# Machine-learning estimates for possibly hypothetical materials (not first-principles results)

Sc₅CuGa₄ (space group P4/mmm)
functional: ML-r²SCAN
formation energy: -0.56 eV atom⁻¹